Estimates, from a fitted model

Columns: ML-estimated Poisson's ratio; ML-estimated point of fusion [K]
TiZr4ON4: 0.26 2900
GdB5O9: 0.28 1400
Na3InI3Br3: 0.31 640
AlGaCo4Au6: 0.37 1200
Sr(HO)2: 0.24 1000
La2InNi9: 0.32 1500
Zr2Ni0.87Fe0.13: 0.40 1300
La0.43Ho2.57NbSe7: 0.27 1700
Ca3Ge2O7: 0.32 1700
Mo0.95W0.05C1.007: 0.22 2900
TiHfGaN: 0.24 2200
Sc3Ti2: 0.30 1500
KH3(SO3)2: 0.28 470
Sm2CaGa2O7: 0.29 1900
Rb0.95K0.05F: 0.29 1000
P6/mmm PrHf5: 0.28 2100
Sn5Rh6: 0.32 1600
Ru4GaAl3: 0.28 2100
CaZn2N1.9Ru0.1 (I4/mcm, tetragonal): 0.24 1600
SrTeH4O6: 0.30 910
MgP2 (P6/mmm, hexagonal): 0.30 1300
LuRuB4: 0.21 2400
Rb3BS0.6Te2.4: 0.28 820
TaC0.2475N0.7425: 0.26 3100